Compound; Symmetry; Functional; Cohesive energy per atom with spin-orbit coupling (SOC) [eV/atom]
AlTiPtIr; F-43m; ML-r2SCAN; 5.90